Machine-learning estimates, not calculations

With ML-predicted HSE06, we obtain for substitutional nitrogen on the oxygen sublattice paired with nitrogen replacing an oxygen atom in polar orthorhombic HfO2 a stabilization energy of the pair in N_O(+1) + N_O(+1) → N_O–N_O(+2) of 3.03 eV.